# Approximate values from a learned model for materials that may not exist

ML-HSE06 run on Sc2NiO4 [Cmce], (010) surface, from the bulk band edges finished: ionization potential (IP) = 6.89 eV
ML-HSE06 run on Sr3AsN(121) slab [Pnma, No. 62], from the bulk band edges finished: ionization potential (IP) = 2.06 eV
ML-r2SCAN+rVV10 run on CdGeAs2(101) slab [I-42d, No. 122], from the bulk band edges finished: ionization potential (IP) = 4.52 eV
ML-r2SCAN run on CuMgVO4 [Cmcm], (111) surface, from the bulk band edges finished: ionization potential (IP) = 5.52 eV
ML-r2SCAN+rVV10 run on Ba32Mg7ZnS40(010) slab [Pc, No. 7], from the bulk band edges finished: ionization potential (IP) = 4.37 eV
ML-HSE06 run on Li2Ba2TeO6(01-15) slab [R-3m, No. 166], from the bulk band edges finished: ionization potential (IP) = 6.01 eV
ML-HSE06 run on Ca5Sb3H(10-11) slab [P6_3/mcm, No. 193], from the bulk band edges finished: ionization potential (IP) = 3.11 eV
ML-r2SCAN run on RbBa2IO6 [R-3], (0001) surface, from the bulk band edges finished: ionization potential (IP) = 3.59 eV
ML-r2SCAN run on In2SnSe(110) slab [I-42d, No. 122], from the bulk band edges finished: ionization potential (IP) = 4.74 eV
ML-r2SCAN+rVV10 run on SrGa2S2Se2 [Cccm], (131) surface, from the bulk band edges finished: ionization potential (IP) = 6.07 eV
ML-r2SCAN run on CaZn2As2(10-12) slab [P-3m1, No. 164], from the bulk band edges finished: ionization potential (IP) = 4.04 eV
ML-r2SCAN run on La2Pb2O7 [P21/c], (010) surface, from the bulk band edges finished: ionization potential (IP) = 6.34 eV